Predictions of a model fitted to DFT for possibly hypothetical materials (not calculations)

When AsFeO₆Zn₂ in #146 is calculated with ML-r2SCAN+U and HSE06, the largest squared thickness coupling factor is 3.50 %.
When Al₅O₃₄P₃Sb₃Ti₆ in #6 is calculated with ML-r2SCAN+U and HSE06, the largest squared thickness coupling factor is 2.56 %.
When CoGe₂La₆S₁₄ in #143 is calculated with ML-r2SCAN+rVV10 and r2SCAN, the largest squared thickness coupling factor is 3.32 %.
We ran ML-r2SCAN+U and HSE06 on melilite-type CoGe₂O₇Sr₂ and found that its largest squared thickness coupling factor is 0.03 %.
When MgNa₂Si in #215 is calculated with ML-r2SCAN meta-GGA, the largest squared thickness coupling factor is 0.16 %.
When CrNiO₄Sc in #91 is calculated with ML-r2SCAN+U and HSE06, the largest squared thickness coupling factor is 0.05 %.
When O₄PRu in #109 is calculated with ML-PBEsol+U, the largest squared thickness coupling factor is 0.35 %.
We ran ML-r2SCAN+U and HSE06 on V3Co2ZrO9 in C2 and found that its largest squared thickness coupling factor is 1.20 %.
We ran ML-r2SCAN+U on CoGdO₆Te in #149 and found that its largest squared thickness coupling factor is 0.42 %.
We ran ML-r2SCAN+rVV10 and r2SCAN on GaSSe₃Ta in #22 and found that its largest squared thickness coupling factor is 0.16 %.
When ScNb3(VO4)6 in R3 is calculated with ML-r2SCAN meta-GGA, the largest squared thickness coupling factor is 1.41 %.
When AsCa₂OSbSr₂ in #107 is calculated with ML-r2SCAN+rVV10 and r2SCAN, the largest squared thickness coupling factor is 2.25 %.
When CdHgMg₂S₄ in #121 is calculated with ML-r2SCAN+rVV10 and r2SCAN, the largest squared thickness coupling factor is 2.14 %.
When Zn2Hg2TeSe3 in C2 is calculated with ML-r2SCAN+rVV10 and r2SCAN, the largest squared thickness coupling factor is 0.40 %.
We ran ML-r2SCAN meta-GGA on ScIn3N4 in Cm and found that its largest squared thickness coupling factor is 5.03 %.
We ran ML-r2SCAN meta-GGA on BaMg2Si2O7 in Pmn21 and found that its largest squared thickness coupling factor is 4.87 %.
We ran ML-r2SCAN meta-GGA on Li₇O₆V in #146 and found that its largest squared thickness coupling factor is 4.25 %.
We ran ML-r2SCAN+U and HSE06 on CNa₅O₄ in #31 and found that its largest squared thickness coupling factor is 1.92 %.
When La₃Lu₅O₁₄Ti in #150 is calculated with ML-r2SCAN meta-GGA, the largest squared thickness coupling factor is 0.23 %.
When Al6Zn3Ga2P6S6 in P1 is calculated with ML-r2SCAN+rVV10 and r2SCAN, the largest squared thickness coupling factor is 0.16 %.
When CaIn₃LaS₇ in #4 is calculated with ML-r2SCAN meta-GGA, the largest squared thickness coupling factor is 3.19 %.
When F₆HgTe in #43 is calculated with ML-r2SCAN meta-GGA, the largest squared thickness coupling factor is 9.17 %.
When AsBa₄OSb in #107 is calculated with ML-r2SCAN+rVV10 and r2SCAN, the largest squared thickness coupling factor is 1.29 %.
We ran ML-r2SCAN+U and HSE06 on CrGaNiO₄ in #91 and found that its largest squared thickness coupling factor is 0.00 %.